# Approximate values from a learned model for known or invented materials

When Ag(110)/1L-arsenene is calculated with ML-r²SCAN+rVV10, the work of separation without relaxation is 0.84 J m⁻².
When CrPd$_{9}$Sn$_{2}$ [P4/mmm] is calculated with ML-r²SCAN, the estimated E$_{gap}$ is 0.00 eV.
We ran ML-r²SCAN with HSE06 band edges on VAu$_{2}$ on a GaN(10-10) substrate (remark: this method failed a lab check) and found that its E$_{c}$ − E$_{F}$ at the interface is 0.81 eV.
When Mg$_{2}$Zr$_{5}$O$_{12}$ [P-1] is calculated with ML-r²SCAN (remark: without LO-TO splitting), the ω$_{max}$(Γ) is 753 cm⁻¹.